Machine-learning estimates, not calculations

Within surrogate r2SCAN, In migration by the interstitial mechanism in HfO2 (P21/c) (monoclinic, charge +3) is found to have a migration barrier of 2.34 eV.